{"formula": "Mg3Ta12Al8InNi4", "sg": "Cmcm, No. 63", "xc": "ML-r²SCAN", "CIE L*": 79.5}
{"formula": "Mo2CTe2", "sg": "R-3m, No. 166", "xc": "ML-r2SCAN+rVV10", "formation energy per atom including spin-orbit coupling [eV per atom]": -0.19}
{"formula": "CuAu2TaTe4", "sg": "P4_2/n, No. 86", "xc": "ML-r²SCAN", "ρ [g/cm^3]": 8.11}
{"formula": "Pb14H13Cl2NO2S", "sg": "P-1, No. 2", "xc": "ML-r2SCAN + spin-orbit coupling", "valence-band spin splitting [meV]": 0.00}
{"formula": "Ba4GaCuGe2", "sg": "Pmmm, No. 47", "xc": "ML-r²SCAN", "ε_2 at 2 eV excluding the intraband (Drude) term": 13.1}
{"formula": "Cu2HfTeSeS", "sg": "C2/m, No. 12", "xc": "ML-r²SCAN", "vibrational energy at 0 K [meV per atom]": 28.8}
{"formula": "Bi3(TeSe6)(BSe3)", "sg": "P6_3, No. 173", "xc": "ML-r²SCAN", "electron polaron mass [m_0]": 0.41}
{"formula": "Ba4Pu2ScOsO12", "sg": "P-1, No. 2", "case": "at 300 kelvin", "xc": "ML-r²SCAN", "lattice thermal conductivity [W m⁻¹ K⁻¹]": 2.84}
{"formula": "NbPd3Mo2", "sg": "P4/mmm, No. 123", "xc": "ML-r²SCAN", "elastic modulus c11 [GPa]": 417}
{"formula": "Y2Si2TeMo2", "sg": "F-43m", "xc": "ML-r²SCAN", "reflectance at 450 nm [%]": 48.0}
{"formula": "Sr2IrRhN2", "sg": "Pmmm, No. 47", "xc": "ML-r²SCAN", "avg. Im ε_inter for λ from 800 to 2500 nm": 12.2}
{"formula": "Ti2NiP", "sg": "P2_1/m, No. 11", "xc": "ML-r²SCAN", "formation energy per atom including spin-orbit coupling [eV per atom]": -0.94}